Estimates for ideal, clean interfaces

ilmenite-type CaSnO$_{3}$(01$\bar{1}$2) on monoclinic Sr$_{2}$B$_{2}$O$_{5}$(100) was studied in estimated r²SCAN+rVV10, where its work of separation equals 0.93 J/m². Within estimated r²SCAN+rVV10, monoclinic CoGe(001) on MAX-phase Ti$_{2}$AlN(0001) is found to have a work of separation of 4.56 J/m². Within estimated r²SCAN+rVV10, A15 Nb$_{3}$Au(110) on fcc Cu(111) is found to have a work of separation of 3.82 J/m². tetragonal MnPd(001) on cubic ScPd$_{3}$(110) was studied in estimated r²SCAN+rVV10, where its work of separation equals 3.77 J/m². Within estimated r²SCAN+rVV10, Pm-3m ScPt(110) on Pna21 CdP2(100) (remark: this method failed a lab check: work of separation) is found to have a work of separation of 1.43 J/m². Within estimated r²SCAN+rVV10, hcp Os(10$\bar{1}$1) on tetragonal CuAl$_{2}$(101) is found to have a work of separation of 4.49 J/m². P6/mmm YGa2(0001) on Fm-3m Cs2ZrCl6(111) was studied in estimated r²SCAN+rVV10 (remark: this method failed a lab check: work of separation), where its work of separation equals 0.63 J/m². Fm-3m LiBr(110) on F-43m ScAuSn(110) was studied in estimated r²SCAN+rVV10, where its work of separation equals 0.58 J/m². Within estimated r²SCAN+rVV10, Pm-3m PrHg(100) on Pm-3m ScAl3(100) is found to have a work of separation of 2.14 J/m². Within estimated r²SCAN+rVV10, cubic ScS(100) on cubic BaTe(100) (remark: this method failed a lab check: work of separation) is found to have a work of separation of 0.35 J/m². the PbO(001)–RuAl(110) interface was studied in estimated r²SCAN+rVV10 (remark: this method failed a lab check: a work of adhesion's change between two substrates), where its work of separation equals 0.95 J/m². Within estimated r²SCAN+rVV10, the HfGeO$_{4}$(001)–K(110) interface (remark: this method failed a lab check: a work of adhesion's change between two substrates) is found to have a work of separation of 0.73 J/m².